These calculated values have been blurred a little, so none is exact.

Our approximate HSE06 hybrid DFT estimate of the complex binding energy for (Ga_Al–Y_Al)′′ formed from Ga_Al′′ + Y_Al^{×} (positive = bound) for the Ga_Al–Y_Al complex in α-Al2O3 (remark: some electrons of Ga_Al(-2) may be the host's own) is about 0.64 eV.
With approximate HSE06 hybrid DFT, the metastable (4−/3−) CTL below the CBM for the Ga_Hf–Sc_Hf complex in HfZrO4 (hafnium zirconium oxide) (Pc, #7, modeled as an ordered alloy) (remark: Ga_Hf–Sc_Hf(-4) can rearrange into a lower defect; some electrons of Ga_Hf–Sc_Hf(-4) may be the host's own; the host may rearrange around Ga_Hf–Sc_Hf(-4)) is about 0.04 eV.
Turning to the indium impurity occupying silicon site 4 in plane 4, surrounded by 4 Si, at an amorphous Ti0.50Si0.50 contact on silicon (sample 2), the approximate r2SCAN (VASP, relaxed) impurity segregation energy from the bulk amounts to about -1.0 eV.
The predicted (0/+) CTL above the VBM for the Al_Si–O_i complex in 4H-SiC, using approximate HSE06 hybrid DFT, is about 0.54 eV.
At the approximate r2SCAN meta-GGA level, the interfacial segregation energy (Si bulk reference) for interstitial fluorine at the interface of silicon grown on (001)-oriented Si0.75Ge0.25 (0.83×10¹⁴ cm⁻²) (remark: the alloy is an ordered stand-in) is about 0.00 eV.
With exchange and correlation described by approximate HSE06 hybrid DFT, the ΔEm for migration in the (0 0 1) plane for interstitial B diffusion in 4H-SiC (P6_3mc, #186, q=+1) is 1.2 eV.
The approximate r2SCAN+rVV10 with HSE06 band edges data give the Ev(WSeS) - Ev(WSi2N4) for the 2D heterostructure WSi2N4/WSeS (remark: this method failed a lab check: barrier for holes) as about -0.24 eV.
For the Ti_Al–Zn_Al complex in α-Al2O3, the complex binding energy for neutral pair from neutral constituents (positive = bound) expected from approximate HSE06 hybrid DFT is 3.2 eV.
For reference, the approximate r2SCAN+rVV10 with HSE06 band edges Ec(LaOCl) - Ec(ScOBr) for LaOCl on ScOBr is about 1.4 eV.
Modelling the 2D heterostructure SnSe/BiOI (remark: unreliable, as it has next to no gap) with approximate r2SCAN+rVV10 with HSE06 band edges, one finds that the Ec(SnSe) - Ec(BiOI) is 1.67 eV.
Within the approximate HSE06 hybrid DFT approximation, the (2−/0) CTL below the CBM for C_Si in beta-Si3N4 (P6_3/m, #176) takes the value 1.81 eV.
The short answer is that the approximate HSE06 hybrid DFT (2−/−) CTL below the CBM for the S_O–Ta_Hf complex in monoclinic HfO2 (P2_1/c, #14) (remark: some electrons of S_O–Ta_Hf(-2) may be the host's own; a level of S_O–Ta_Hf may be missing) is about 0.39 eV.
With approximate HSE06 hybrid DFT, the complex binding energy for (Ge_Zr–N_O)^{•••} formed from Ge_Zr^{×} + N_O^{•••} (positive = bound) for the Ge_Zr–N_O complex in monoclinic ZrO2 (P2_1/c, #14) (remark: the host may rearrange around N_O(+3)) is 2.1 eV.
Method: approximate r2SCAN+rVV10 with HSE06 band edges; property: Ec(TeO2) - Ec(HfNBr); structure: the 2D heterostructure TeO2/HfNBr; value: 1.63 eV.
The electron barrier height obtained with approximate r2SCAN+rVV10 with HSE06 band edges for P6_3/mmc ScAl3C3(0001) contacted by P6_3/mmc Mo2GaC(10-10) (remark: this method failed a lab check: a barrier's change between two metals on one substrate) is 0.42 eV.
Modelling Hf migration by the interstitial mechanism in ZrO2 (P21/c, monoclinic, charge +4) with approximate HSE06 hybrid DFT, one finds that the ΔEm ([1 0 0] direction) is 1.80 eV.
